Predictions of a model fitted to DFT (not calculations):

| Compound | Space group | Case | Functional | Remark | Result |
|---|---|---|---|---|---|
| PbDyCuSe3 | Pnma | Si on Se's site | an ML model of the study of a defect (r2SCAN, against HSE06's band edges) | further charges may be stable | E_f(defect) at EF = (EV + EC)/2 for the most favorable chemical potentials 3.11 eV |
| tetragonal radium zirconium oxide (RaZrO3) | I4/mcm, no. 140 | Zr-site vacancy, at the allowed chemical potentials that minimize its formation energy | ML-r2SCAN with HSE06 band edges | further charges may be stable | formation energy ΔEf with the Fermi level at the center of the bandgap 2.05 eV |